Surrogate-model predictions

- 2H-MoS2, 1NN complex of a single Mo vacancy with Br occupying one S site: ML-HSE06 stabilization energy of the pair in Br_S(+1) + v_Mo(-2) → Br_S–v_Mo(-1) 1.61 eV
- alpha-GaN, Cl in place of one N atom paired with Li in place of one Ga atom: surrogate HSE06 binding energy of the neutral pair 7.26 eV
- litharge-type SnO, phosphorus replacing an oxygen atom beside substitutional potassium on the tin sublattice: estimated HSE06 (remark: shallow levels aren't counted) ε(-1/-2) referenced to the valence band edge 0.58 eV
- monoclinic HfO2 (space group P21/c), Cd on Hf's site next to interstitial H: surrogate HSE06 (remark: shallow levels aren't counted) transition level above valence band (+1/0) 0.81 eV